About these data: all values are estimated by a machine-learned model of the named method and are neither calculated nor measured. Some random noise has been added.

As for the Tl(0001)/TaSi2(10-11) (C40 structure) junction incorporating 3.4e14 N atoms per square centimetre (remark: this method has passed no lab check, and failed one on pairs that react), the relaxed film-substrate work of separation with surrogate r2SCAN+rVV10 comes out at 1.0 J/m².
Note on Sn(100)/V-ended V2AlC(0001) (211 MAX structure) with H at a coverage of 1.25 ML between film and substrate (remark: this method has passed no lab check, and failed one on pairs that react): relaxed film-substrate work of separation with surrogate r2SCAN+rVV10 is 1.0 J/m2.
When Ce(001) in contact with anti-CdI2-type Ta2C(01-11) across an interface containing C at an areal density of 7.7 nm^-2 (remark: not checked against measurements) is treated with surrogate r2SCAN, the interfacial work of separation is 3.11 J/m2.
In surrogate r2SCAN+rVV10, the relaxed interfacial work of separation associated with Al3Sc(111) on WSi-ended W5Si3-type W5Si3(110) with 6.7 atoms of N per square nanometre where the two meet (remark: this method has passed no lab check, and failed one on pairs that react) is 2.2 J/m².
For Nb(110) in contact with tetragonal zirconia-type HfO2(101) across an interface containing H impurities at 4.5e14 cm⁻² (remark: this method failed a lab check: a work of adhesion's change between two substrates), surrogate r2SCAN+rVV10 gives the work of separation (relaxed, with the impurity staying on whichever surface gives the lower energy) as 1.8 J/m².
As for a film of Au(111) on C40-type NbSi2(11-21) with S at 2.6 atoms per nm² at the interface (remark: this method has passed no lab check, and failed one on pairs that react), the relaxed work of adhesion with surrogate r2SCAN+rVV10 comes out at about 1.51 J/m².
The short answer is that the surrogate r2SCAN+rVV10 relaxed work of adhesion for the Bi(0001)/rutile-type SiO2(110) interface after the addition of a sheet density of 7.9e14 N atoms per cm² (remark: this method failed a lab check: a work of adhesion's change between two substrates) is 0.30 J/m2.
Turning to the Rh(111)/β-NaFeO2-type LiGaO2(010) interface after the addition of an amount of Mg equivalent to 1/2 ML (remark: not checked against measurements), the surrogate r2SCAN relaxed interfacial work of separation amounts to about 2.05 J/m2.
